Estimates for ideal, clean interfaces

According to ML-estimated r²SCAN+rVV10, the Ba₃SiO₅(001)/BeSe(100) interface has an ideal work of separation of 1.64 J m⁻².

At the ML-estimated r²SCAN+rVV10 level, P63mc CdS(11-20) on P-6m2 InSe(0001) shows an ideal work of separation of 0.21 J m⁻².

At the ML-estimated r²SCAN+rVV10 level, Fd-3m LiGa(111) on I4/mmm NbPd3(001) shows an ideal work of separation of 2.53 J m⁻².

According to ML-estimated r²SCAN+rVV10, the MgS(100)/SnO₂(110) interface has an ideal work of separation of 0.82 J m⁻².

According to ML-estimated r²SCAN+rVV10, the tetragonal MoO₂(001)/NdN(100) interface (remark: this method failed a lab check: work of separation) has an ideal work of separation of 2.55 J m⁻².

According to ML-estimated r²SCAN+rVV10, Fe(110) deposited on LaB₆(111) (remark: this method has passed no lab check, and failed one on pairs that react) has an ideal work of separation of 2.97 J m⁻².

According to ML-estimated r²SCAN+rVV10, the ScAl₃(110)/ScB₁₂(110) interface has an ideal work of separation of 3.68 J m⁻².

At the ML-estimated r²SCAN+rVV10 level, the WB(001)/Pd₂Ge(101̄0) interface shows an ideal work of separation of 3.21 J m⁻².

According to ML-estimated r²SCAN+rVV10, the Cu₃Al(001)/Sc₂C(011̄1) interface has an ideal work of separation of 2.56 J m⁻².

At the ML-estimated r²SCAN+rVV10 level, P42/mnm IrO2(110) on F-43m CdSe(100) (remark: this method failed a lab check: work of separation) shows an ideal work of separation of 1.64 J m⁻².

According to ML-estimated r²SCAN+rVV10, P-3m1 Ti2O(0001) on P63/mmc Li3P(10-10) (remark: this method failed a lab check: work of separation) has an ideal work of separation of 1.71 J m⁻².

According to ML-estimated r²SCAN+rVV10, the Rh(100)/SmRh(111) interface has an ideal work of separation of 4.03 J m⁻².

At the ML-estimated r²SCAN+rVV10 level, the Lu(0001)/Zr₂Se(010) interface shows an ideal work of separation of 2.84 J m⁻².

At the ML-estimated r²SCAN+rVV10 level, the PtSi(011)/Be₂C(111) interface (remark: this method failed a lab check: work of separation) shows an ideal work of separation of 1.35 J m⁻².

According to ML-estimated r²SCAN+rVV10, the HoS(100)/Y₄C₅(010) interface has an ideal work of separation of 1.51 J m⁻².

According to ML-estimated r²SCAN+rVV10, the KPrO₂(101̄4)/B₆O(011̄2) interface has an ideal work of separation of 1.43 J m⁻².